Surrogate-model predictions (not simulated directly)

compound & space group & system & method & remark & result \\
\hline
NH4ZnBr3 & P1 & - & ML-HSE06 & - & estimated band gap 4.79 eV \\
trigonal Ba5Ta4O15 & No. 164 & fluorine-for-oxygen substitution & ML-r²SCAN with HSE06 band edges & further charges may be stable & transition level above valence band (0/-1) 4.62 eV \\
Pnma NiSi(111)/Pnma Sr3GeO(010) & - & - & ML-r²SCAN+rVV10 with HSE06 band edges & this method failed a lab check & electron barrier 0.89 eV \\
Ni2Ti7O15 & P21/m & - & ML-r2SCAN & - & shear modulus 75 GPa \\
interface of In0.3125Ga0.6875As with Al0.5Ga0.5As0.25Sb0.75 on a (001) GaAs substrate & - & - & ML-HSE06+SOC & this method failed a lab check & hole barrier from the first layer into the second -0.59 eV \\
tetragonal CaBa11Te4O24 & No. 88 & temperature: 300 & ML-r²SCAN+rVV10 & - & mean lattice thermal conductivity with one isotope of each element at 300 K by the Boltzmann equation in r2SCAN 0.99 W/(m K) \\
TiNb4Te2Se6 & P63/mmc & - & ML-r2SCAN & - & bulk modulus 74 GPa \\
triclinic CsRbAgBi & No. 2 & neutral silver vacancy defect, Ag-rich chemical potentials & ML-r2SCAN & - & formation energy 0.75 eV \\
rhombohedral P & No. 166 & dilute limit of Hf doping & ML-r²SCAN+rVV10 & - & heat of solution from its element -0.61 eV \\
hexagonal SrIn4Si6 & No. 187 & - & ML-PBEsol & - & phonon-limited resistivity at 300 K 36.0 μΩ cm \\
amorphous 52P2O5–28B2O3–20Lu2O3 (mol%) & - & - & ML-r²SCAN with HSE06's shift & a learned potential made the glass; this method failed a lab check & estimated Tauc gap 7.30 eV \\
triclinic CoH10CIN10 & No. 1 & - & ML-HSE06 & - & electronic permittivity 3.14 \\
orthorhombic Ca5Pb2N6 & No. 55 & calcium vacancy (Vac_Ca) diffusion, ion charge: 2, path: the easiest & ML-HSE06 on a learned potential's paths & - & migration barrier 0.79 eV \\
trigonal Rb3LiHfZr7O24 & No. 143 & - & ML-r2SCAN & - & formation energy -2.70 eV/atom \\
tetragonal Hf2Fe2RhIrAl2 & No. 115 & - & ML-PBEsol & - & estimated band gap 0.11 eV \\
trigonal SrSc6Ge2Ru4 & No. 164 & Sr_i diffusion, path: the easiest & ML-r²SCAN on a learned potential's paths & - & migration barrier 0.40 eV \\
triclinic Cs2TiSiMo2O8(AsO4)2 & No. 2 & - & ML-r2SCAN & - & shear modulus 18.2 GPa \\
R-3m NaYS2(10-14)/Pnma SrIn2O4(001) stack, lattice match 3 & - & - & ML-r²SCAN+rVV10 & this method failed a lab check & work of separation 1.10 J/m² \\
amorphous Al58Ca42 oxide & - & - & ML-r²SCAN with HSE06's shift & a learned potential made the glass; this method failed a lab check & estimated Tauc gap 5.34 eV \\
monolayer BiOI on WSi2(110) & - & - & ML-r²SCAN+rVV10 with HSE06 band edges & this method failed a lab check & electron barrier -0.58 eV \\
rhombohedral NiSb2S4 & No. 166 & - & ML-r²SCAN+rVV10, with PBEsol+U's ε∞ & - & static dielectric constant 77 \\
monolayer HfSe2 on NbS2 & - & - & ML-r²SCAN+rVV10 & - & unrelaxed work of separation 0.27 J/m² \\
Sr2NpVS6 & C2/m & - & ML-HSE06 & - & estimated band gap 0.91 eV \\
interface of LaAl0.5Sc0.5O3 with Sr0.5Pb0.5Hf0.75Ti0.25O3 on a (001) K0.5Ag0.5TaO3 substrate & - & - & an ML model of a dielectric-dependent hybrid+SOC & this method failed a lab check & electron barrier from the first layer into the second -1.88 eV \\